# Output of a DFT surrogate for known or invented materials (not simulated directly)

CaMg2N2 (0001) (P-3m1) covered by TbAs (100) (Fm-3m) / ML-r²SCAN+rVV10 with HSE06 band edges (remark: this method failed a lab check; 4f levels left out) / hole injection barrier 1.07 eV
SrGe2P2 (P42mc) / ML-r²SCAN / effective electron mass in the c direction 0.65 m₀